Estimates for ideal, clean interfaces

formula, method, remark, result
TaB(001)/CaTe(100), estimated r2SCAN+rVV10, this method failed a lab check: work of separation, work per unit area to separate the interface into two free surfaces 1.7 J m⁻²
Fd-3m LaRh2(100) on Fd-3m MgIn2S4(100), estimated r2SCAN+rVV10, this method failed a lab check: work of separation, work per unit area to separate the interface into two free surfaces 2.7 J m⁻²
Fd-3m LaRu2(100) on P4/mmm MnPt(001), estimated r2SCAN+rVV10, -, work per unit area to separate the interface into two free surfaces 3.9 J m⁻²
Fm-3m Co2FeAl(111) on Fm-3m NaBr(100), estimated r2SCAN+rVV10, this method failed a lab check: work of separation, work per unit area to separate the interface into two free surfaces 0.6 J m⁻²
P4/mmm TaRu(101) on Fm-3m MgO(100), estimated r2SCAN+rVV10, this method failed a lab check: work of separation, work per unit area to separate the interface into two free surfaces 1.7 J m⁻²
Cmcm V2B3(010) on P6/mmm YGa2(10-11), estimated r2SCAN+rVV10, -, work per unit area to separate the interface into two free surfaces 3.1 J m⁻²
Zr2Se(100)/YbHg(110), estimated r2SCAN+rVV10, -, work per unit area to separate the interface into two free surfaces 1.8 J m⁻²
Cu(001) bonded to Pd2Si(0001) (Fe2P structure), estimated r2SCAN+rVV10, "this method has passed no lab check, and failed one on pairs that react", reversible work per unit area to separate the interface into two free surfaces 2.9 J m⁻²
LaZn(110)/Pd2Si(11-21), estimated r2SCAN+rVV10, -, work per unit area to separate the interface into two free surfaces 2.6 J m⁻²
Sc(0001) bonded to Ta2C(01−12) (anti-CdI2 structure), estimated r2SCAN+rVV10, "this method has passed no lab check, and failed one on pairs that react", reversible work per unit area to separate the interface into two free surfaces 3.6 J m⁻²
NbTe2(10-1)/Ni2Ge(001), estimated r2SCAN+rVV10, -, work per unit area to separate the interface into two free surfaces 1.4 J m⁻²
Ag(100)/Cu3TaSe4(100), estimated r2SCAN+rVV10, this method failed a lab check: work of separation, work per unit area to separate the interface into two free surfaces 1 J m⁻²
Pt3Si(11-1)/tetragonal PbTiO3(100), estimated r2SCAN+rVV10, this method failed a lab check: work of separation, work per unit area to separate the interface into two free surfaces 1.4 J m⁻²
Ru2Si(010)/TaB2(10-11), estimated r2SCAN+rVV10, -, work per unit area to separate the interface into two free surfaces 3.9 J m⁻²
P63/mmc NiSb(10-11) on Pmmn Ag3Sn(001), estimated r2SCAN+rVV10, -, work per unit area to separate the interface into two free surfaces 1.9 J m⁻²
InGaSb2(100) [zincblende (110)]/GaSb(110), estimated r2SCAN+rVV10, -, work per unit area to separate the interface into two free surfaces 1.3 J m⁻²
Bi2O2Se(101)/LuNbO4(010), estimated r2SCAN+rVV10, -, work per unit area to separate the interface into two free surfaces 0.4 J m⁻²
Cmcm BaPd(111) on P63/mmc Nb2GaC(0001), estimated r2SCAN+rVV10, -, work per unit area to separate the interface into two free surfaces 2.4 J m⁻²
Ag(100)/YGe3(001), estimated r2SCAN+rVV10, -, work per unit area to separate the interface into two free surfaces 1.8 J m⁻²
SrPd2(110)/Cu3TaSe4(100), estimated r2SCAN+rVV10, this method failed a lab check: work of separation, work per unit area to separate the interface into two free surfaces 1.6 J m⁻²
YH2(110)/TaRu(101), estimated r2SCAN+rVV10, -, work per unit area to separate the interface into two free surfaces 2.3 J m⁻²
PtSn(10-11)/Mo2N(001), estimated r2SCAN+rVV10, -, work per unit area to separate the interface into two free surfaces 2.8 J m⁻²
CuAl2(101)/YGe(001), estimated r2SCAN+rVV10, -, work per unit area to separate the interface into two free surfaces 1.9 J m⁻²
Pnnm Bi2O2S(011) on P63mc ZnS(10-10), estimated r2SCAN+rVV10, -, work per unit area to separate the interface into two free surfaces 0.7 J m⁻²